Crystal; Space group; Theory; Interband ε2 (1.5 eV)
Zr3CuPt2ZnIn2; Amm2; ML-r2SCAN; 33
MgMoGe (magnesium molybdenum germanide); Pnma; ML-r2SCAN; 21
InTe4; Fmmm; ML-r2SCAN; 26
Nb6InSi (niobium indium silicide); Pm-3; ML-r2SCAN; 32
intermetallic HfZn2; P6/mmm; ML-r2SCAN; 20
Nb2InB; P63/mmc; ML-r2SCAN; 21
Hf5ZnB2 (hafnium zinc boride); I4/mcm; ML-r2SCAN; 24
intermetallic Ni4RuCu5; P4/mmm; ML-r2SCAN; 30
Y6MgSe5 (yttrium magnesium selenide); C2/m; ML-r2SCAN; 14
intermetallic La4ScZn; P4/mmm; ML-r2SCAN; 31
intermetallic YSc2Au2; P4/mbm; ML-r2SCAN; 24
intermetallic Mg17Ag2Ru2; Pm; ML-r2SCAN; 29
ScTiRh; Im-3m; ML-r2SCAN; 27
intermetallic Nb5Rh6Ag; Immm; ML-r2SCAN; 42
intermetallic ScNbCr4; F-43m; ML-r2SCAN; 50
intermetallic Ce2Ni9Pt6; Pmm2; ML-r2SCAN; 36
intermetallic Ba3IrIn; P2_1/c; ML-r2SCAN; 15
PdPtCuC (palladium platinum copper carbide); Pmmm; ML-r2SCAN; 22
LaCu2P4 (lanthanum copper phosphide); Fddd; ML-r2SCAN; 10
intermetallic Ba3YbMg9Ir; I4/mmm; ML-r2SCAN; 15
intermetallic Y5MgGa6; Immm; ML-r2SCAN; 34
In2CrTe4 (indium chromium telluride); P-3m1; ML-r²SCAN+rVV10; 3.1
YHf2As3 (yttrium hafnium arsenide); Immm; ML-r2SCAN; 7
YCoBiTe (yttrium cobalt bismuth telluride); R3m; ML-r²SCAN+rVV10; 13
Co8Mo3Ir3C4 (cobalt molybdenum iridium carbide); P-6m2; ML-r2SCAN; 45
intermetallic ZrTi2In; P4/mmm; ML-r2SCAN; 29
Zr2Sc5Co2As4 (zirconium scandium cobalt arsenide); P4mm; ML-r2SCAN; 17
intermetallic Sc2RuNi; Fm-3m; ML-r2SCAN; 17
ordered Rb11.25Na3.75Ce3Pb; P2/m; ML-r2SCAN; 10
intermetallic Y2Ru; I4/mcm; ML-r2SCAN; 22
LiLu9Zr3Al6Cu3; P63/mmc; ML-r2SCAN; 28
TmRuAl; Pnma; ML-r2SCAN; 29